Neither calculated nor measured, every value below is a machine-learned model's estimate of what the named method would find. Some random noise has been added.

Modelling Mo occupying one Si site adjacent to interstitial Au in silicon with estimated HSE06, one finds that the pair dissociation energy (energy needed to split the neutral pair into isolated neutral defects) is about 3.08 eV.
The value we adopt for the estimated HSE06 pair stabilization energy (energy saved by combining two neutral defects into a neutral complex) of N at a site normally held by Ge next to one Si atom in place of a host Ge atom in germanium is 0.1 eV.
For the Be_Si substitutional defect immediately neighbouring Ta at an interstitial site in silicon (remark: all defects neutral), we find the estimated HSE06 binding energy to be 2.3 eV.
Density functional theory with estimated HSE06 puts the pair binding strength (energy by which the neutral pair lies below its separate neutral constituents) for SiGe containing B occupying one Si site and one La atom in place of a host Ge atom as nearest neighbours at 0.72 eV.
With the estimated HSE06 functional, the pairing energy (isolated neutral defects minus neutral pair, positive if bound) for the first-neighbour pair formed by Fe substituting for Si and an extra Co atom between lattice sites in silicon works out to 1.78 eV.
Note that the estimated HSE06 neutral-pair binding energy for one vanadium atom in an interstitial position and one Na atom in place of a host Ge atom on neighbouring sites in SiGe, ordered as zinc blende (the real alloy is random) is 2.5 eV.
Modelling an interstitial Zn atom attached to a vacancy whose nearest neighbours include four Ga in Si (remark: all defects neutral) with estimated HSE06, one finds that the incremental interstitial binding energy is 2.68 eV.
For reference, the estimated HSE06 defect-defect binding energy for an interstitial Li atom in the first coordination shell of one Nb atom in place of a host Ge atom in germanium (remark: all defects neutral) is 0.82 eV.
In estimated HSE06, the pair stabilization energy (energy saved by combining two neutral defects into a neutral complex) associated with the F_i defect with a substitutional Co atom as its nearest neighbour in germanium is about 1.40 eV.
With estimated HSE06, the pair binding energy for SiGe (F-43m) with the Co_i defect sitting right next to one Sb atom in place of a host Ge atom (remark: all defects neutral) is about 0.2 eV.
If estimated HSE06 is used for a pair of adjacent defects in Ge comprising Be on the Ge sublattice and an extra Cu atom between lattice sites (remark: all defects neutral), the resulting pair binding energy is 1.6 eV.
Checked the estimated HSE06 pairwise binding energy for a single Ba atom replacing Si adjacent to substitutional Y on the Si site in silicon (remark: all defects neutral) and got about 2.6 eV.
For the pair binding energy (neutral charge states, negative if unbound) of the Zn interstitial as a nearest neighbour of one S atom in place of a host Ge atom in SiGe (F-43m), estimated HSE06 yields 2.13 eV.
For the defect in Ge (Fd-3m) made by adding Ti at an interstitial site to the Te4V cluster (remark: all defects neutral), the stepwise interstitial binding energy expected from estimated HSE06 is 0.8 eV.
The value we adopt for the estimated HSE06 interstitial-to-cluster binding energy of a single Cu interstitial added to a vacancy with three C on neighbouring lattice sites in germanium (remark: all defects neutral) is 3.28 eV.
